Machine-learning estimates, not calculations

formula	space group	case	theory	remark	result
CdTe	-	interstitial titanium diffusion, 1+ charge state	ML-predicted HSE06	-	migration barrier 1.07 eV
4H-SiC	P6₃mc, #186	diffusion of the Sc_C-V_C complex, 1+ charge state	ML-HSE06	-	migration barrier 5.31 eV
fluorite CeO₂	-	nickel interstitial neighboring a substitutional tantalum impurity at the cerium site (Niᵢ–Ta_Ce)	surrogate HSE06	shallow levels aren't counted	charge-state transition level (2+/+) referenced to the VBM 2.31 eV
HfO2	Pca21	Zr on Hf's site next to interstitial Li	ML-predicted HSE06	shallow levels aren't counted	charge-state transition level (-/2-) referenced to the VBM 5.67 eV
anatase TiO₂	-	substitutional silicon impurity at the titanium site neighboring a substitutional carbon impurity at the oxygen site (Si_Ti–C_O)	ML-HSE06	-	binding energy of the complex for neutral defects (> 0 is attractive) 0.82 eV
alpha-quartz SiO₂	-	oxygen self-interstitial neighboring a substitutional calcium impurity at the silicon site (Oᵢ–Ca_Si)	estimated HSE06	shallow levels aren't counted	charge-state transition level (2+/+) referenced to the VBM 1 eV
InGaZnO₄	P2/m, #10	substitutional magnesium impurity at the zinc site neighboring a substitutional boron impurity at the indium site (Mg_Zn–B_In), alloy with ordered site occupancy	ML-HSE06	shallow levels aren't counted	charge-state transition level (+/0) referenced to the VBM 0.35 eV
c-BN	-	cobalt interstitial neighboring a substitutional germanium impurity at the boron site (Coᵢ–Ge_B)	estimated HSE06	-	binding energy of the complex for Ge_B• + Coᵢ• → (Ge_B-Coᵢ)•• (> 0 is attractive) -0.87 eV
MgO	-	oxygen self-interstitial neighboring a substitutional scandium impurity at the magnesium site (Oᵢ–Sc_Mg)	ML-HSE06	shallow levels aren't counted	charge-state transition level (+/-) under the CBM 2.73 eV
GaAs	-	copper interstitial neighboring a substitutional germanium impurity at the gallium site (Cuᵢ–Ge_Ga)	estimated HSE06	-	binding energy of the complex for Ge_Ga• + Cuᵢ′ → (Ge_Ga-Cuᵢ)× (> 0 is attractive) 0.55 eV
wurtzite BeO	P63mc	As on O's site next to interstitial Li	surrogate HSE06	shallow levels aren't counted	charge-state transition level (2+/+) referenced to the VBM 1.99 eV
diamond cubic Si	Fd-3m	interstitial Cu next to interstitial Si	ML-predicted HSE06	-	binding energy of the complex for neutral defects (> 0 is attractive) 1.43 eV